Throughout this document, values are a machine-learned model's estimates of what the named functional would produce, not calculations or measurements. Some random noise has been added.

When Au(001) on caesium chloride-type RuSi(110) with 8.4 atoms of S per square nanometre trapped beneath the film (remark: not checked against measurements) is treated with surrogate r2SCAN, the work of separation after relaxation is 0.45 J/m².
The surrogate HSE06 number for the pair dissociation energy (energy needed to split the neutral pair into isolated neutral defects) of In at a site normally held by Si and an interstitial Nb atom on neighbouring sites in SiGe, ordered as zinc blende (the real alloy is random) is 1.31 eV.
Surrogate HSE06 predicts the interstitial binding energy (relative to the existing neutral cluster and a distant neutral interstitial, positive if bound) for silicon containing the Cu_i defect attached to the Bi2V complex to be 3.0 eV.
At the surrogate HSE06 level, the interstitial trapping energy (energy before capture minus energy after, neutral charge states throughout) for interstitial Ru attached to a cluster of three S substituted next to a vacancy in silicon is 1.5 eV.
The value we adopt for the surrogate r2SCAN separation energy per unit area (after relaxation, impurity kept on the side that minimizes the energy) of β-gallia-type Ga2O3(100) covered first with a sheet density of 2.8e14 O atoms per cm² and then with Ag(001) (remark: not checked against measurements) is 0.5 J/m².
We consider the 1NN complex of the Cl_O substitutional defect with the Zr_i defect in α-Al2O3, for which the surrogate HSE06 pairing energy (isolated neutral defects minus neutral pair, positive if bound) is about -0.91 eV.
The surrogate r2SCAN functional places the relaxed work of separation for the Rh(111)/K2NiF4-type Sr2TiO4(001) interface after the addition of Mg at a coverage of 0.33 ML (remark: not checked against measurements) at 1.4 J/m².
For a complex of the Cu_i defect and Nb at an interstitial site at nearest-neighbour separation in Y2O3, surrogate HSE06 gives the neutral-state binding energy as 0.74 eV.
The association energy (energy released on pairing, with all species neutral) obtained with surrogate HSE06 for a complex of Zn at a site normally held by Si and Nb at an interstitial site at nearest-neighbour separation in zircon, ZrSiO4 is about 8.3 eV.
